These notes report only estimates from a machine-learned model of what the named methods would give, not calculations or measurements. Some random noise has been added.

This section concerns the interface between Au(111) and corundum-type Ga2O3(11-20) containing N at 14.3 atoms per nm² (remark: this method failed a lab check: a work of adhesion's change between two substrates), whose relaxed work of separation (impurity left on the energetically preferred surface) in estimated r2SCAN+rVV10 is 0.4 J/m2.
In estimated r2SCAN, the relaxed interfacial work of separation associated with Pd(001) on ZrO2(101) (tetragonal zirconia structure) with 8.8e14 atoms/cm² of Cl where the two meet (remark: not checked against measurements) is 0.0 J/m².
For a system consisting of the Ti(0001)/VSi-ended A15-type V3Si(001) interface with a sheet density of 3.7e14 F atoms per cm² (remark: not checked against measurements), the estimated r2SCAN relaxed work of separation (impurity left on the energetically preferred surface) is 3.0 J/m².
At the estimated r2SCAN level, the work of separation (relaxed separated slabs minus the joined interface, per unit area, with the impurity on its preferred side) for Ta(110) in contact with Ti-ended Ti2AlN(0001) (211 MAX structure) across an interface containing 5.2 atoms/nm² of Al (remark: not checked against measurements) is 3.00 J/m2.
The relaxed work of separation (cost per unit area of detaching the film, with the impurity on the more favourable face) obtained with estimated r2SCAN+rVV10 for Ni(111) on rock salt-type ZrN(110) with Mg at 2.3 atoms per nm² trapped beneath the film (remark: this method has passed no lab check, and failed one on pairs that react) is 3.3 J/m2.
With estimated r2SCAN+rVV10, the work of separation for TiN(001) on quartz-type SiO2(0001) with 0.33 ML of H between them (remark: this method failed a lab check: a work of adhesion's change between two substrates) is about 0.5 J/m².
